Values estimated by a neural network for possibly hypothetical materials (not first-principles results)

We ran ML-r²SCAN+rVV10 on amorphous Ge0.69Y0.23Hf0.08O1.885 (remark: a learned potential made the glass) and found that its modulus of elasticity in tension is 81 GPa.
We ran ML-r²SCAN+rVV10 on amorphous Ge9S68Ta23 (remark: a learned potential made the glass) and found that its modulus of elasticity in tension is 32.6 GPa.
We ran ML-r²SCAN+rVV10 on amorphous Ga19In11Si27Te43 (remark: a learned potential made the glass) and found that its modulus of elasticity in tension is 38.0 GPa.
When amorphous Bi6C82N12 (ρ = 3.523 g/cm³) is calculated with ML-r²SCAN+rVV10 (remark: a learned potential made the glass), the modulus of elasticity in tension is 654 GPa.
When amorphous In0.61Ge0.32Sn0.07O1.695 is calculated with ML-r²SCAN+rVV10 (remark: a learned potential made the glass), the modulus of elasticity in tension is 99 GPa.
When amorphous Ga47P9Se44 is calculated with ML-r²SCAN+rVV10 (remark: a learned potential made the glass), the modulus of elasticity in tension is 50.2 GPa.
We ran ML-r²SCAN+rVV10 on amorphous In0.53Al0.34Ga0.08Lu0.05O1.5 (remark: a learned potential made the glass) and found that its modulus of elasticity in tension is 117 GPa.
We ran ML-r2SCAN on Cu6Fe83P11 glass (remark: a learned potential made the glass; the modulus is about 15% above a fully relaxed glass's) and found that its modulus of elasticity in tension is 141 GPa.
We ran ML-r²SCAN+rVV10 on amorphous In0.65Ga0.32Ge0.03O1.515 (remark: a learned potential made the glass) and found that its modulus of elasticity in tension is 110 GPa.
We ran ML-r²SCAN+rVV10 on amorphous Ge24As25Si11Te40 (remark: a learned potential made the glass) and found that its modulus of elasticity in tension is 26.6 GPa.
We ran ML-r2SCAN on Ta13W65Zr22 glass (remark: a learned potential made the glass; the modulus is about 15% above a fully relaxed glass's) and found that its modulus of elasticity in tension is 152 GPa.
We ran ML-r²SCAN+rVV10 on amorphous Ni54W46 oxide (remark: a learned potential made the glass) and found that its modulus of elasticity in tension is 55 GPa.